Properties predicted by machine learning for materials that may not exist (not simulated directly)

Calculations on Rb₃BP₂ (space group No. 15) (calculated at 300 K) with ML-r2SCAN+rVV10 yield a monoisotopic lattice thermal conductivity of 0.7 W/(m K).

Calculations on Ba4GeP4 (space group P-43n) with ML-r2SCAN+rVV10 yield a mean κ_lat at 300 K with no phonon–isotope scattering (r2SCAN phonon BTE) of 2.1 W/(m K).

With ML-r2SCAN+rVV10, we obtain for TiBi2Se6 (space group R3) (at 300 K) a monoisotopic lattice thermal conductivity of 1.4 W/(m K).

With ML-r2SCAN, we obtain for SrCa₃Zn₂F₁₂ (space group No. 1) (calculated at 300 K) a monoisotopic lattice thermal conductivity of 1.5 W/(m K).

Calculations on Hg₂SnS₄ (space group No. 82) with ML-r2SCAN yield a mean κ_lat at 300 K with no phonon–isotope scattering (r2SCAN phonon BTE) of 1.0 W/(m K).

With ML-r2SCAN+rVV10, we obtain for MgBeSiB5 (space group P21/c) a mean κ_lat at 300 K with no phonon–isotope scattering (r2SCAN phonon BTE) of 18 W/(m K).

Calculations on Sr₂ZnGaO₃S (space group No. 2) with ML-r2SCAN+rVV10 yield a mean κ_lat at 300 K with no phonon–isotope scattering (r2SCAN phonon BTE) of 3 W/(m K).

Calculations on Na2ZrSe2S (space group C2/m) with ML-r2SCAN+rVV10 yield a mean κ_lat at 300 K with no phonon–isotope scattering (r2SCAN phonon BTE) of 2.0 W/(m K).

With ML-r2SCAN, we obtain for NaCuTaO₄ (space group No. 62) (temperature: 300) a mean κ_lat at 300 K with no phonon–isotope scattering (r2SCAN phonon BTE) of 4 W/(m K).

With ML-r2SCAN, we obtain for BaCaSeSO₈ (space group No. 1) (calculated at 300 K) a monoisotopic lattice thermal conductivity of 1.0 W/(m K).

With ML-r2SCAN, we obtain for Li₄Mo₅O₁₇ (space group No. 2) a mean κ_lat at 300 K with no phonon–isotope scattering (r2SCAN phonon BTE) of 1.4 W/(m K).

Calculations on VZn₄InO₅F₆ (space group No. 2) (calculated at 300 K) with ML-r2SCAN+rVV10 yield a monoisotopic lattice thermal conductivity of 3.1 W/(m K).

With ML-r2SCAN, we obtain for LaMnPO (space group No. 129) (calculated at 300 K) a monoisotopic lattice thermal conductivity of 13 W/(m K).

With ML-r2SCAN, we obtain for Ba4Al6O12S (space group I-43m) (at 300 K) a monoisotopic lattice thermal conductivity of 1.9 W/(m K).

Calculations on MgSc₂Ni₂O₆ (space group No. 58) (calculated at 300 K) with ML-r2SCAN+U yield a monoisotopic lattice thermal conductivity of 11 W/(m K).

Calculations on Ga3Cu3Se2S4 (space group Pnma) (at 300 K) with ML-r2SCAN+rVV10 yield a monoisotopic lattice thermal conductivity of 4 W/(m K).